Estimates for ideal, clean interfaces

We ran ML-r2SCAN+rVV10 on a film of NbPd3(112) on Sr2Ru3O10(100) and found that its work of separation W_sep is 2.85 J m-2.